Machine-learning estimates, not calculations

Calculations on P6/mmm YCu5(0001) on I-42d CuPN2(100) with ML-estimated r2SCAN+rVV10 (remark: this method failed a lab check: work of separation) yield a work of separation of 3.5 J/m².
With ML-estimated r2SCAN+rVV10, we obtain for cubic KI(100) with an orthorhombic ScGe(001) overlayer (remark: this method failed a lab check: work of separation) a work of separation of 0.5 J/m².
Calculations on cubic TbHg(110) with a cubic Ti₃AlN(111) overlayer with ML-estimated r2SCAN+rVV10 yield a work of separation of 2.9 J/m².
With ML-estimated r2SCAN+rVV10, we obtain for rhombohedral YOF(0001) with an orthorhombic SrIn₂O₄(100) overlayer a work of separation of 0.7 J/m².
With ML-estimated r2SCAN+rVV10, we obtain for Immm Na2PtO2(001) on Fm-3m NaF(100) a work of separation of 0.5 J/m².
Calculations on monoclinic Al₂Ge₂O₇(111̄) with a hexagonal Tc(101̄1) overlayer with ML-estimated r2SCAN+rVV10 (remark: this method failed a lab check: work of separation) yield a work of separation of 1.2 J/m².
Calculations on cubic LaRh₂(111) with a cubic TiIr₃(111) overlayer with ML-estimated r2SCAN+rVV10 yield a work of separation of 3.8 J/m².
With ML-estimated r2SCAN+rVV10, we obtain for Pm-3m RuAl(100) on P63/mmc Sr(10-10) a work of separation of 2.6 J/m².